Values estimated by a neural network for known or invented materials:

With ML-r2SCAN with HSE06 band edges, we obtain for a native Sb interstitial (Sb_i) in valentinite (antimony trioxide) (growth conditions giving the lowest defect formation energy) (remark: further charges may be stable) a formation energy in the 0 charge state with the Fermi level at the valence band maximum of 3.57 eV.
Calculations on a substitutional Cl impurity at the S site (Cl_S) in yttrium fluorosulfide (space group No. 129) (growth conditions giving the lowest defect formation energy) with ML-r2SCAN with HSE06 band edges (remark: further charges may be stable) yield a formation energy in the 0 charge state with the Fermi level at the valence band maximum of -0.01 eV.
With ML-r2SCAN with HSE06 band edges, we obtain for O on Br's site in BaIBr (space group P41) (in the growth that favours it most) (remark: further charges may be stable) a formation energy in the 0 charge state with the Fermi level at the valence band maximum of 1.99 eV.
With ML-r2SCAN with HSE06 band edges, we obtain for interstitial H in MgHgSi2P4 (space group I-4) (in the growth that favours it most) (remark: further charges may be stable) a formation energy in the 0 charge state with the Fermi level at the valence band maximum of 2.19 eV.
Calculations on a substitutional Pm impurity at the Sr site (Pm_Sr) in Sr2MgAs2 (space group No. 36) (growth conditions giving the lowest defect formation energy) with ML-r2SCAN+rVV10 with HSE06 band edges (remark: further charges may be stable) yield a formation energy in the 0 charge state with the Fermi level at the valence band maximum of 1.04 eV.
Calculations on C on O's site in NaErO2 (space group C2/c) (in the growth that favours it most) with ML-r2SCAN with HSE06 band edges (remark: further charges may be stable) yield a formation energy in the 0 charge state with the Fermi level at the valence band maximum of 4.16 eV.
Calculations on a substitutional Nb impurity at the S site (Nb_S) in Zn3SiS (space group No. 62) (growth conditions giving the lowest defect formation energy) with ML-r2SCAN+rVV10 with HSE06 band edges (remark: further charges may be stable) yield a formation energy in the 0 charge state with the Fermi level at the valence band maximum of 2.92 eV.
With ML-r2SCAN with HSE06 band edges, we obtain for a substitutional P impurity at the Se site (P_Se) in palladium(II) selenide (space group No. 135) (growth conditions giving the lowest defect formation energy) (remark: further charges may be stable) a formation energy in the 0 charge state with the Fermi level at the valence band maximum of 1.12 eV.
With ML-r2SCAN+rVV10 with HSE06 band edges, we obtain for a Te-on-Se antisite (Te_Se) in ordered MgTe0.25Se0.75 (space group No. 25) (growth conditions giving the lowest defect formation energy) (remark: further charges may be stable) a formation energy in the 0 charge state with the Fermi level at the valence band maximum of 0.01 eV.
Calculations on interstitial Re in Cs2YReN4 (space group P21) (in the growth that favours it most) with ML-r2SCAN+rVV10 with HSE06 band edges (remark: further charges may be stable) yield a formation energy in the 0 charge state with the Fermi level at the valence band maximum of 5.63 eV.
With ML-r2SCAN with HSE06 band edges, we obtain for an In-on-Ag antisite (In_Ag) in Ag2InBS4 (space group No. 82) (growth conditions giving the lowest defect formation energy) (remark: further charges may be stable) a formation energy in the 0 charge state with the Fermi level at the valence band maximum of 2.11 eV.
With ML-r2SCAN with HSE06 band edges, we obtain for a substitutional Tb impurity at the Zn site (Tb_Zn) in ordered Mg0.5Zn0.5Sn0.5Ge0.5AsP (space group No. 14) (growth conditions giving the lowest defect formation energy) (remark: further charges may be stable) a formation energy in the 0 charge state with the Fermi level at the valence band maximum of 2.70 eV.
With ML-r2SCAN+rVV10 with HSE06 band edges, we obtain for B on Sn's site in SrSn3S4 (space group Pm) (in the growth that favours it most) (remark: further charges may be stable) a formation energy in the 0 charge state with the Fermi level at the valence band maximum of 2.04 eV.
With ML-r2SCAN with HSE06 band edges, we obtain for a La-on-Sc antisite (La_Sc) in LaSc2N3 (space group No. 164) (growth conditions giving the lowest defect formation energy) (remark: further charges may be stable) a formation energy in the 0 charge state with the Fermi level at the valence band maximum of 0.82 eV.
Calculations on W on Ta's site in AgTaS3 (space group Cmcm) (in the growth that favours it most) with ML-r2SCAN with HSE06 band edges (remark: further charges may be stable) yield a formation energy in the 0 charge state with the Fermi level at the valence band maximum of 1.52 eV.
Calculations on La on Hg's site in HgZn3Te4 (space group Pmn21) (in the growth that favours it most) with ML-r2SCAN+rVV10 with HSE06 band edges (remark: further charges may be stable) yield a formation energy in the 0 charge state with the Fermi level at the valence band maximum of 2.54 eV.